compound  theory  n-type SBH [eV]
CoAl(110)–ZnGa2O4(001) interface  ML-r2SCAN+rVV10 with HSE06 band edges  0.67
Al3Sc(111)–ScPO4(100) interface  ML-r2SCAN+rVV10 with HSE06 band edges  1.71
TiN(001)–LaInO3(100) interface  ML-r2SCAN+rVV10 with HSE06 band edges  0.78
CoAl(110)–AlF3(01−12) interface  ML-r2SCAN+rVV10 with HSE06 band edges  2.27
Rh(111)–SrHfO3(001) interface  ML-r2SCAN+rVV10 with HSE06 band edges  2.48
Zr(0001)–ZnTiO3(0001) interface  ML-r2SCAN+rVV10 with HSE06 band edges  0.76
La(111)–α-cristobalite-type SiO2(101) interface  ML-r2SCAN+rVV10 with HSE06 band edges  2.34
Pt(001) on TiO2(110) (brookite structure)  ML-r2SCAN+rVV10 with HSE06 band edges  0.80